Machine-learned estimates follow: all values approximate what the named method would give, and none is a calculation or measurement. Some random noise has been added.

Using ML-predicted hybrid DFT (HSE06), we find that the binding energy of the complex (energy released on pairing) for neutral pair from neutral constituents for As on F's site next to P on Ca's site in CaF2 (Fm-3m) is 6.4 eV.
As for Cd (0001)/LaOBr (001) (matlockite type) with an amount of H equivalent to 0.17 ML between film and substrate (remark: not checked against measurements), the relaxed separation work (lower of the values for leaving the impurity on the film or on the substrate) with ML-predicted DFT (r2SCAN) comes out at 0.2 J/m^2.
This section concerns H on Ge's site next to Ni on Ge's site in diamond-cubic Ge (Fd-3m), whose binding energy E_b (energy cost of separating the pair) for neutral pair from neutral constituents in ML-predicted hybrid DFT (HSE06) is about 1.0 eV.
Method: ML-predicted hybrid DFT (HSE06); property: binding energy (drop in energy from two distant neutral defects to one neutral pair); structure: a single Ru adatom with a single N atom replacing Se as its nearest neighbour in ML MoSe₂; value: 1.8 eV.
Our ML-predicted DFT (r2SCAN) estimate of the work of separation after relaxation for the Bi (0001)-on-YOF (0001) (rhombohedral oxyfluoride type) interface carrying C at a coverage of 0.43 ML (remark: not checked against measurements) is 0.0 J/m^2.
For reference, the ML-predicted hybrid DFT (HSE06) total vacancy-dopant binding energy for a vacancy with one Bi and one N on neighbouring lattice sites in silicon (Si) (remark: all defects neutral) is about 4.4 eV.
What does ML-predicted r2SCAN+rVV10 give for the work of separation of Sn (100) on ReB₂ (112̄0) (rhenium diboride type) with Si at 12.5 atoms per nm² between them (remark: this method has passed no lab check, and failed one on pairs that react)? 1.1 J/m^2.
